Machine-learning estimates, not calculations

| crystal | method | remark | work of separation W_sep [J/m²] |
|---|---|---|---|
| ScPd₃(111) covered by TaTe₂(20-1) | surrogate r²SCAN+rVV10 | - | 1.54 |
| CdAs₂O₆(10-12) covered by IrF₃(10-14) | surrogate r²SCAN+rVV10 | - | 1.61 |
| BiInO₃(110) covered by FeRh(100) | surrogate r²SCAN+rVV10 | this method failed a lab check: work of separation | 2.28 |
| CaTiO₃(010) covered by SnO(001) | surrogate r²SCAN+rVV10 | - | 0.46 |
| SrCaSn(100) covered by MoP(10-10) | surrogate r²SCAN+rVV10 | this method failed a lab check: work of separation | 1.52 |
| Zn(0001) covered by ZrN(100) | surrogate r²SCAN+rVV10 | - | 1.67 |
| Mg(0001) on MgCO3(10−14) (calcite structure) | surrogate r²SCAN+rVV10 | this method failed a lab check: a work of adhesion's change between two substrates | 0.37 |
| trigonal SiO₂(01-11) covered by Li(110) | surrogate r²SCAN+rVV10 | this method failed a lab check: work of separation | 2.67 |
| SrSb₂O₆(10-11) covered by Ta₆S(001) | surrogate r²SCAN+rVV10 | this method failed a lab check: work of separation | 4.2 |
| Pm-3m MgPd(110) on P-4m2 HgCdTe2(001) [zincblende (100)] | surrogate r²SCAN+rVV10 | this method failed a lab check: work of separation | 1.21 |
| hexagonal Co(10-11) covered by TbZn(100) | surrogate r²SCAN+rVV10 | - | 3.73 |
| ZrSe₂(0001) covered by TlCl(110) | surrogate r²SCAN+rVV10 | - | 0.3 |